These calculated values have been blurred a little, so none is exact

{"compound": "monoclinic HfO2", "system": "Ta substituting for Hf beside La substituting for Hf", "method": "approximate HSE06", "remark": "the host may rearrange around La_Hf–Ta_Hf(+2); the host may rearrange around La_Hf(+1)", "defect-pair binding energy for La_Hf(+1) + Ta_Hf(+1) → La_Hf–Ta_Hf(+2) [eV]": 0.24}